Output of a DFT surrogate (not simulated directly):

[ML-HSE06 on a learned potential's paths] RhAlO₃ [R32], O diffusion via vacancies, ion charge: -2, path: the easiest: activation energy for migration = 1.99 eV
[ML-r2SCAN on a learned potential's paths] Nd₂Y₃Ru₃O₁₅ [P3₁21], Nd diffusion via vacancies, ion charge: 3, path: the easiest: activation energy for migration = 2.53 eV
[ML-HSE06 on a learned potential's paths] KThSe2F [P21/m], F migration by the interstitial mechanism, charge: -1, path: the easiest: activation energy for migration = 0.49 eV
[ML-r2SCAN on a learned potential's paths] Rb₂SeO₃ [P2₁/c], Rb diffusing interstitially, ion charge: 1, path: the easiest: activation energy for migration = 0.17 eV
[ML-r2SCAN on a learned potential's paths] NiRh₂ [Fm-3m], Rh diffusing interstitially, path: the easiest: activation energy for migration = 0.51 eV
[ML-r2SCAN on a learned potential's paths] Ag3AuSeS [I213], S migration by the vacancy mechanism, charge: -2, path: the easiest: activation energy for migration = 0.83 eV
[ML-r2SCAN on a learned potential's paths] Co3ZnAl2 [P21/m], Co migration by the interstitial mechanism, path: the easiest: activation energy for migration = 0.44 eV
[ML-r2SCAN on a learned potential's paths] LiAgGe [P6₃/mmc], Ag diffusing interstitially, path: the easiest: activation energy for migration = 0.07 eV
[ML-HSE06 on a learned potential's paths] La2Si2O7 [P-1], La migration by the vacancy mechanism, charge: 3, path: the easiest: activation energy for migration = 2.87 eV
[ML-r2SCAN on a learned potential's paths] Y [Im-3m], Y migration by the vacancy mechanism, path: the easiest: activation energy for migration = 0.41 eV
[ML-r2SCAN on a learned potential's paths] Zn₂GeO₄ [Imma], Zn diffusion via vacancies, ion charge: 2, path: the easiest: activation energy for migration = 0.18 eV
[ML-r2SCAN on a learned potential's paths] SrCdV₂O₇ [Pnma], Cd diffusion via vacancies, ion charge: 2, path: the easiest: activation energy for migration = 1.20 eV
[ML-r2SCAN on a learned potential's paths] Ac₃YO₆ [P-62m], Ac diffusing interstitially, ion charge: 3, path: the easiest: activation energy for migration = 1.25 eV
[ML-r2SCAN on a learned potential's paths] TiAl2 [Cmmm], Al migration by the vacancy mechanism, path: the easiest: activation energy for migration = 0.76 eV
[ML-r2SCAN on a learned potential's paths] X1 phase Y₂SiO₅, Si diffusing interstitially, ion charge: 3, path: the easiest: activation energy for migration = 1.13 eV
[ML-HSE06 on a learned potential's paths] SrIn₂As₂ [P2₁/m], Sr diffusion via vacancies, ion charge: 2, path: the easiest: activation energy for migration = 1.24 eV
[ML-r2SCAN on a learned potential's paths] MgGeN2 [Pna21], Mg migration by the interstitial mechanism, charge: 2, path: the easiest: activation energy for migration = 0.58 eV
[ML-r2SCAN+U on a learned potential's paths] Mo₅O₁₂ [R-3c], O diffusion via vacancies, ion charge: -2, path: the easiest: activation energy for migration = 0.98 eV
[ML-r2SCAN on a learned potential's paths] BeHgSi2As4 [I-4], Be migration by the interstitial mechanism, charge: 3, path: the easiest: activation energy for migration = 0.64 eV
[ML-r2SCAN on a learned potential's paths] Mn₂Co [Pbcn], Co diffusion via vacancies, path: the easiest: activation energy for migration = 1.42 eV
[ML-r2SCAN on a learned potential's paths] LiAlSi2As4 [Pna21], Al migration by the interstitial mechanism, charge: 3, path: the easiest: activation energy for migration = 0.69 eV
[ML-HSE06 on a learned potential's paths] SnP2S6 [R3], S migration by the vacancy mechanism, charge: 2, path: the easiest: activation energy for migration = 1.10 eV
[ML-r2SCAN+rVV10 on a learned potential's paths] CaO [Pbcm], Ca diffusion via vacancies, ion charge: 2, path: the easiest: activation energy for migration = 1.12 eV
[ML-r2SCAN+U on a learned potential's paths] C₁₆H₂₀N₄O₄ [P-1], N diffusion via vacancies, ion charge: 2, path: the easiest: activation energy for migration = 1.14 eV